amorphous Mg13As30Te57 / ML-DFT-r2SCAN (remark: a learned potential made the glass) / DC dielectric constant 22.9
non-crystalline Si$_{44}$Te$_{33}$Se$_{23}$ / ML-DFT-r2SCAN (remark: a learned potential made the glass) / DC dielectric constant 9.1
amorphous Sn67In29Al4 oxide / ML-DFT-r2SCAN (remark: a learned potential made the glass) / DC dielectric constant 14.9
non-crystalline Ge$_{30}$As$_{23}$Se$_{47}$ / ML-DFT-r2SCAN (remark: a learned potential made the glass) / DC dielectric constant 12.6
non-crystalline (BaO)$_{0.639}$(Ta$_{2}$O$_{5}$)$_{0.259}$(La$_{2}$O$_{3}$)$_{0.102}$ / ML-DFT-r2SCAN (remark: a learned potential made the glass) / DC dielectric constant 15.3
non-crystalline Ge$_{35}$Te$_{42}$S$_{23}$ / ML-DFT-r2SCAN (remark: a learned potential made the glass) / DC dielectric constant 18.2
non-crystalline (TiO$_{2}$)$_{0.52}$(GeO$_{2}$)$_{0.35}$(Ga$_{2}$O$_{3}$)$_{0.09}$(Ta$_{2}$O$_{5}$)$_{0.04}$ / ML-DFT-r2SCAN (remark: a learned potential made the glass) / DC dielectric constant 14.9
non-crystalline Ga$_{0.85}$B$_{0.15}$O$_{1.091}$N$_{0.273}$ / ML-DFT-r2SCAN (remark: a learned potential made the glass) / DC dielectric constant 10.8
non-crystalline (ZrO$_{2}$)$_{0.58}$(SiO$_{2}$)$_{0.31}$(BaO)$_{0.11}$ / ML-DFT-r2SCAN (remark: a learned potential made the glass) / DC dielectric constant 14.5
amorphous Bi54In38Fe8 oxide / ML-DFT-r2SCAN (remark: a learned potential made the glass) / DC dielectric constant 21.4
non-crystalline (Y$_{2}$O$_{3}$)$_{0.724}$(HfO$_{2}$)$_{0.19}$(MgO)$_{0.086}$ / ML-DFT-r2SCAN (remark: a learned potential made the glass) / DC dielectric constant 18.6
amorphous S53Ta29B18 oxide / ML-DFT-r2SCAN (remark: a learned potential made the glass) / DC dielectric constant 9.0